# Neural-network predictions for materials that may not exist (not simulated directly)

With ML-r2SCAN+rVV10, we obtain for amorphous Y0.62B0.34Ba0.04O1.076N0.269 (remark: a learned potential made the glass) a Young modulus of 93 GPa. Calculations on amorphous Fe61Ga36Y3 oxynitride with 50% N with ML-r2SCAN+rVV10 (remark: a learned potential made the glass) yield a Young modulus of 118 GPa. With ML-r2SCAN+rVV10, we obtain for amorphous 26.6In2O3·35.4ZnO·21.5GeO2·16.5SnO2 (remark: a learned potential made the glass) a Young modulus of 101 GPa. Calculations on amorphous Ge36Te54Se10 with ML-r2SCAN+rVV10 (remark: a learned potential made the glass) yield a Young modulus of 22.5 GPa. Calculations on amorphous Si73Mg27 oxynitride with 47% N with ML-r2SCAN+rVV10 (remark: a learned potential made the glass) yield a Young modulus of 151 GPa. With ML-r2SCAN+rVV10, we obtain for amorphous Si0.76Ta0.24O1.15N0.647 (remark: a learned potential made the glass) a Young modulus of 120 GPa. With ML-r2SCAN+rVV10, we obtain for amorphous B84N16 (mass density 2.094 g cm⁻³) (remark: a learned potential made the glass) a Young modulus of 238 GPa. With ML-r2SCAN+rVV10, we obtain for amorphous 63Nb2O5·37B2O3 (remark: a learned potential made the glass) a Young modulus of 57 GPa. Calculations on amorphous Sn28Si14Se58 with ML-r2SCAN+rVV10 (remark: a learned potential made the glass) yield a Young modulus of 19.8 GPa. Calculations on amorphous Mg6B94 with ML-DFT-r2SCAN (remark: a learned potential made the glass; the modulus is about 15% above a fully relaxed glass's) yield a Young modulus of 220 GPa. Calculations on amorphous Ge18Sb52S30 with ML-r2SCAN+rVV10 (remark: a learned potential made the glass) yield a Young modulus of 31.1 GPa. Calculations on amorphous 33.1Ga2O3·24.4P2O5·22ZnO·20.5SnO2 with ML-r2SCAN+rVV10 (remark: a learned potential made the glass) yield a Young modulus of 80 GPa. Calculations on amorphous 60.1SiO2·19.7CaO·9.3B2O3·10.9TiO2 with ML-r2SCAN+rVV10 (remark: a learned potential made the glass) yield a Young modulus of 60 GPa. Calculations on amorphous Si0.97Ta0.03O1.05N0.643 with ML-r2SCAN+rVV10 (remark: a learned potential made the glass) yield a Young modulus of 134 GPa. With ML-DFT-r2SCAN, we obtain for Fe67Ta10Zr2B21 glass (remark: a learned potential made the glass; the modulus is about 15% above a fully relaxed glass's) a Young modulus of 175 GPa. With ML-r2SCAN+rVV10, we obtain for amorphous Si22Te66S12 (remark: a learned potential made the glass) a Young modulus of 15.8 GPa. Calculations on amorphous 92.8SiO2·3.1Ta2O5·4.1HfO2 with ML-r2SCAN+rVV10 (remark: a learned potential made the glass) yield a Young modulus of 67 GPa. With ML-r2SCAN+rVV10, we obtain for amorphous 75.3HfO2·12.4La2O3·12.4ZrO2 (remark: a learned potential made the glass) a Young modulus of 126 GPa. With ML-r2SCAN+rVV10, we obtain for amorphous As32Ge26Hf42 (remark: a learned potential made the glass) a Young modulus of 91 GPa. Calculations on amorphous Al51B41Mo8 oxide with ML-r2SCAN+rVV10 (remark: a learned potential made the glass) yield a Young modulus of 92 GPa. With ML-r2SCAN+rVV10, we obtain for amorphous 63.9SiO2·28.6Nb2O5·7.5Y2O3 (remark: a learned potential made the glass) a Young modulus of 64 GPa. With ML-r2SCAN+rVV10, we obtain for amorphous Si0.56Y0.44O1.599N0.12 (remark: a learned potential made the glass) a Young modulus of 97 GPa. With ML-r2SCAN+rVV10, we obtain for amorphous Zr74Zn15Te7Nb4 oxide (remark: a learned potential made the glass) a Young modulus of 123 GPa. With ML-r2SCAN+rVV10, we obtain for amorphous 56.4HfO2·37.2SiO2·6.4La2O3 (remark: a learned potential made the glass) a Young modulus of 103 GPa.